Surrogate-model predictions

ML-predicted r2SCAN+rVV10 run on cubic V3Sb(100) on a CrB-type NiB(111) substrate finished: ideal work of separation = 3.63 J m-2
ML-predicted r2SCAN+rVV10 run on Ga(010) deposited on In2O3(0001) (corundum structure) (remark: this method failed a lab check: a work of adhesion's change between two substrates) finished: ideal work of separation = 1.73 J m-2
ML-predicted r2SCAN+rVV10 run on CuZn(110) deposited on B-terminated TaB2(0001) (aluminium diboride type) (remark: this method has passed no lab check, and failed one on pairs that react) finished: ideal work of separation = 2.56 J m-2
ML-predicted r2SCAN+rVV10 run on P2/c ScNbO4(110) on P21 HfZrO4(001) [ferroelectric hafnia (100)] finished: ideal work of separation = 1.52 J m-2
ML-predicted r2SCAN+rVV10 run on cubic CuI(110) on a monoclinic ZrSe3(001) substrate finished: ideal work of separation = 0.21 J m-2
ML-predicted r2SCAN+rVV10 run on hexagonal YSi2(10-10) on a cubic YP(100) substrate finished: ideal work of separation = 1.03 J m-2
ML-predicted r2SCAN+rVV10 run on I4/mmm WSi2(110) on Cmcm Nb2B3(111) finished: ideal work of separation = 3.67 J m-2
ML-predicted r2SCAN+rVV10 run on cubic AlSb(110) on an orthorhombic Ca2Ge(100) substrate finished: ideal work of separation = 0.89 J m-2